About these data: all values are estimated by a machine-learned model of the named method and are neither calculated nor measured. Some random noise has been added.

Method: ML-estimated HSE06; property: pairwise binding energy; structure: a vacancy on the Se sublattice as a nearest neighbour of Re occupying one W site in monolayer WSe2 (remark: all defects neutral); value: about 1.2 eV.
Property: pairwise binding energy; system: an interstitial Ru atom with Fe substituting for Ge as its nearest neighbour in Ge (Fd-3m) (remark: all defects neutral); ML-estimated HSE06 value: 1.89 eV.
With the ML-estimated r2SCAN functional, the interfacial work of separation (both surfaces relaxed, impurity retained by the one that binds it more strongly) for an interface holding 3.7e14 S atoms per square centimetre between Au(111) and RhSi(001) (FeSi structure) (remark: not checked against measurements) works out to 0.5 J/m2.
With exchange and correlation described by ML-estimated HSE06, the defect binding energy (pair and separate parts all uncharged, positive means bound) for F occupying one Ge site next to In at a site normally held by Ge in SiGe (F-43m) is 1.6 eV.
For the defect-pair binding energy (all species neutral, positive for attraction) of SrTiO3 (I4/mcm) containing substitutional W on the Sr site and Li at an interstitial site as nearest neighbours, ML-estimated HSE06 yields about 1.8 eV.
With ML-estimated HSE06, the capture energy (drop in energy on adding one neutral interstitial to the neutral cluster) for the complex formed when interstitial Hf joins the dopant-decorated vacancy N3V in Si (Fd-3m) is about 2.3 eV.
Q: What is the ML-estimated HSE06 trap binding energy (last interstitial only, all species neutral, positive if trapped) for the Ag_i defect attached to a cluster of four Ga substituted next to a vacancy in Si (Fd-3m)? A: 2.99 eV.
The ML-estimated HSE06 trapping energy (energy released when the neutral cluster binds one more neutral interstitial) for an extra Ni atom between lattice sites attached to the dopant-decorated vacancy Bi2V in Ge is 2.00 eV.
The ML-estimated HSE06 data give the neutral-state binding energy for α-Al2O3 containing Cu at a site normally held by Al and a single Ni interstitial as nearest neighbours as 5.7 eV.
When an interstitial Cu atom at the Si(110) face beneath a layer of Sb (remark: an idealized interface) is treated with ML-estimated r2SCAN, the interface segregation energy is -0.81 eV.
With the ML-estimated HSE06 functional, the neutral complex binding energy for the 1NN complex of the S interstitial with one Zn atom in an interstitial position in GaAs works out to about 1.0 eV.
The binding energy for interstitial Zr and the Co interstitial side by side in rhombohedral LaAlO3 (remark: all defects neutral), according to ML-estimated HSE06, is about 0.95 eV.
Next is the Cr(110)/VN(110) (rock salt structure) interface with H at 11.3 atoms per nm² (remark: this method has passed no lab check, and failed one on pairs that react), where ML-estimated r2SCAN+rVV10 puts the separation energy per unit area (after relaxation, impurity kept on the side that minimizes the energy) at about 2.3 J/m².
Turning to zinc blende-type SiC(110) covered first with 5.0 atoms/nm² of Mn and then with Cd(0001) (remark: this method failed its lab check), the ML-estimated r2SCAN+rVV10 separation energy per unit area (after relaxation, impurity kept on the side that minimizes the energy) amounts to about 2.2 J/m².
For an overlayer of Cr(110) on N-ended TaN(11-21) (ε-TaN structure) with 3/4 ML of O at the buried interface (remark: this method has passed no lab check, and failed one on pairs that react), the separation energy per unit area (after relaxation, impurity kept on the side that minimizes the energy) expected from ML-estimated r2SCAN+rVV10 is 1.6 J/m².
Entry for Sn(100) in contact with tugarinovite-type MoO2(010) across an interface containing Cl at 1.08 monolayer coverage (remark: this method has passed no lab check, and failed one on pairs that react): ML-estimated r2SCAN+rVV10 relaxed separation work (lower of the values for leaving the impurity on the film or on the substrate) = about 0.8 J/m².
